Machine-learning estimates for possibly hypothetical materials (not first-principles results):

We ran ML-DFT (r2SCAN) on amorphous Co79Ta21 (remark: a learned potential made the glass) and found that its formation energy E$_f$ is 0.06 eV per atom. When a-B–Mg–Si–O–N (31.9 at.% B, 7.8 at.% Mg, 3.5 at.% Si, 45.5 at.% O and 11.4 at.% N) is calculated with ML-r²SCAN+rVV10 (remark: a learned potential made the glass), the formation energy E$_f$ is -2.27 eV per atom. We ran ML-r²SCAN+rVV10 on a-Al–Hf–O–N (35.8 at.% Al, 10.7 at.% Hf, 10.2 at.% O and 43.3 at.% N) (remark: a learned potential made the glass) and found that its formation energy E$_f$ is -1.77 eV per atom. When amorphous Ge50As23Se27 is calculated with ML-r²SCAN+rVV10 (remark: a learned potential made the glass), the formation energy E$_f$ is 0.01 eV per atom. When amorphous Fe50Ni25B12Ta13 is calculated with ML-DFT (r2SCAN) (remark: a learned potential made the glass), the formation energy E$_f$ is 0.02 eV per atom. When amorphous Zn88H12 at 1.919 g/cm³ is calculated with ML-r²SCAN+rVV10 (remark: a learned potential made the glass), the formation energy E$_f$ is 0.09 eV per atom. When amorphous La72Hf28 oxynitride with 11% N is calculated with ML-r²SCAN+rVV10 (remark: a learned potential made the glass), the formation energy E$_f$ is -3.47 eV per atom. When a-HfH (atomic ratio Hf:H = 77:23, density 2.258 g/cm³) is calculated with ML-r²SCAN+rVV10 (remark: a learned potential made the glass), the formation energy E$_f$ is -0.07 eV per atom. We ran ML-r²SCAN+rVV10 on a-Si–B–Zr–O (19.4 at.% Si, 11.6 at.% B, 4.2 at.% Zr and 64.7 at.% O) (remark: a learned potential made the glass) and found that its formation energy E$_f$ is -2.91 eV per atom. When a-Ta–In–Al–O (23.1 at.% Ta, 4.9 at.% In, 2.8 at.% Al and 69.2 at.% O) is calculated with ML-r²SCAN+rVV10 (remark: a learned potential made the glass), the formation energy E$_f$ is -2.91 eV per atom. When CoTiY amorphous alloy (atomic ratio Co:Ti:Y = 82:12:6) is calculated with ML-DFT (r2SCAN) (remark: a learned potential made the glass), the formation energy E$_f$ is 0.00 eV per atom. We ran ML-r²SCAN+rVV10 on amorphous Zr47Bi28Si13Ba12 oxide (remark: a learned potential made the glass) and found that its formation energy E$_f$ is -2.93 eV per atom. We ran ML-r²SCAN+rVV10 on a-SiC$_{1.5}$N$_{1.071}$ (density 2.742 g/cm³) (remark: a learned potential made the glass) and found that its formation energy E$_f$ is -0.20 eV per atom. When a-Si–Ge–Al–O (25.8 at.% Si, 4.4 at.% Ge, 3.7 at.% Al and 66 at.% O) is calculated with ML-r²SCAN+rVV10 (remark: a learned potential made the glass), the formation energy E$_f$ is -2.81 eV per atom. When amorphous Sr97Zr3 oxide is calculated with ML-r²SCAN+rVV10 (remark: a learned potential made the glass), the formation energy E$_f$ is -2.87 eV per atom. When a-GeSbTeSe (atomic ratio Ge:Sb:Te:Se = 12:4:78:6) is calculated with ML-r²SCAN+rVV10 (remark: a learned potential made the glass), the formation energy E$_f$ is 0.07 eV per atom. When a-TiPTeSe (atomic ratio Ti:P:Te:Se = 46:9:30:15) is calculated with ML-r²SCAN+rVV10 (remark: a learned potential made the glass), the formation energy E$_f$ is -0.71 eV per atom. We ran ML-r²SCAN+rVV10 on a-Si–Al–La–O–N (28.6 at.% Si, 8.9 at.% Al, 2.8 at.% La, 29.9 at.% O and 29.9 at.% N) (remark: a learned potential made the glass) and found that its formation energy E$_f$ is -2.07 eV per atom. When a-Si–Sn–Ga–O (19.6 at.% Si, 11.8 at.% Sn, 2.4 at.% Ga and 66.3 at.% O) is calculated with ML-r²SCAN+rVV10 (remark: a learned potential made the glass), the formation energy E$_f$ is -2.41 eV per atom. When a-AgGeSbTe (atomic ratio Ag:Ge:Sb:Te = 18:20:42:20) is calculated with ML-r²SCAN+rVV10 (remark: a learned potential made the glass), the formation energy E$_f$ is 0.11 eV per atom. We ran ML-r²SCAN+rVV10 on a-TiSiC (atomic ratio Ti:Si:C = 17:74:9, density 2.200 g/cm³) (remark: a learned potential made the glass) and found that its formation energy E$_f$ is 0.11 eV per atom. We ran ML-r²SCAN+rVV10 on a-Si–Mg–B–O (19.8 at.% Si, 17.4 at.% Mg, 2.4 at.% B and 60.5 at.% O) (remark: a learned potential made the glass) and found that its formation energy E$_f$ is -2.96 eV per atom. When a-SnTeS (atomic ratio Sn:Te:S = 10:37:53) is calculated with ML-r²SCAN+rVV10 (remark: a learned potential made the glass), the formation energy E$_f$ is -0.01 eV per atom. When a-IrSi (atomic ratio Ir:Si = 55:45, density 2.719 g/cm³) is calculated with ML-r²SCAN+rVV10 (remark: a learned potential made the glass), the formation energy E$_f$ is -0.39 eV per atom.